Machine-learning estimates, not calculations

Zr(101̄0)/TiAl₃(001) by ML-r2SCAN+rVV10 -> interface separation energy 3.74 J m⁻²
P6322 Ni3N(0001) on Fm-3m HfO2(111) by ML-r2SCAN+rVV10 (remark: this method failed a lab check: work of separation) -> interface separation energy 1.58 J m⁻²